Rough figures, taken from calculations and perturbed at random.

We consider F-43m ZnSe(110) on P63/mmc WSe2(0001), for which the approximate r²SCAN+rVV10 with HSE06 band edges conduction offset (film less substrate) is -0.11 eV.
Entry for Fd-3m Si(110) on P-4m2 CdZnTe2(100) [zincblende (110)]: approximate r²SCAN+rVV10 with HSE06 band edges conduction offset (film less substrate) = 0.0 eV.
For the conduction offset (film less substrate) for InSe(0001) (P-6m2) grown on tetragonal BaTiO3(100), the approximate r²SCAN+rVV10 with HSE06 band edges value is -0.4 eV.
Within approximate r²SCAN+rVV10 with HSE06 band edges, the conduction offset (film less substrate) for monoclinic Sr2B2O5(101) grown on orthorhombic Ta3N5(001) comes to about 1.06 eV.
[approximate r²SCAN+rVV10 with HSE06 band edges] The conduction offset (film less substrate) for cubic MgSc2S4(110) grown on cubic CdS(110) is 0.91 eV.
